Output of a DFT surrogate for known or invented materials (not simulated directly).

ML-r2SCANh run on RbAgWN2O9 (space group P-1) finished: formation energy = -1.09 eV per atom